Predictions of a model fitted to DFT (not calculations):

* NiAl(110) on Ta2O5(100) (B-type pentoxide structure): ML-r2SCAN+rVV10 (remark: this method failed a lab check) work of separation 0.85 J/m²
* Fe(110) on YF3(001) (β-YF3 structure): ML-r2SCAN+rVV10 (remark: this method failed a lab check) work of separation 0.90 J/m²
* Bi(0001) coating on C49-type TiSi2(001): ML-r2SCAN+rVV10 (remark: this method failed a lab check) work of separation 0.81 J/m²
* Ga(010) coating on graphite-type C(0001): ML-r2SCAN+rVV10 (remark: this method failed a lab check) work of separation 0.33 J/m²
* Al(001) coating on Ti-terminated Ti2AlC(0001): ML-r2SCAN+rVV10 (remark: this method failed a lab check) work of separation 4.05 J/m²
* Mo(110) on MoO2(−101) (tugarinovite structure): ML-r2SCAN+rVV10 (remark: this method failed a lab check) work of separation 3.09 J/m²
* CuZn(110) coating on TiSi(001): ML-r2SCAN+rVV10 (remark: this method failed a lab check) work of separation 2.68 J/m²
* Fe(110) coating on 4H-type SiC(10−10): ML-r2SCAN+rVV10 (remark: this method failed a lab check) work of separation 3.66 J/m²
* Pt(001) coating on B-terminated Mo2B(001): ML-r2SCAN+rVV10 (remark: this method failed a lab check) work of separation 4.87 J/m²
* Pt(001) coating on WB(112): ML-r2SCAN+rVV10 (remark: this method failed a lab check) work of separation 4.66 J/m²
* Al3Sc(111) coating on SnO(001): ML-r2SCAN+rVV10 (remark: this method failed a lab check) work of separation 0.76 J/m²
* Tl(0001) coating on VSi2(11−21): ML-r2SCAN+rVV10 (remark: this method failed a lab check) work of separation 1.25 J/m²